Estimated by a model fitted to DFT

monoclinic HfO2, one Al atom in place of a host Hf atom directly beside substitutional Be on the Hf site
functional: ML-predicted HSE06
binding energy of the -3 complex: -0.03 eV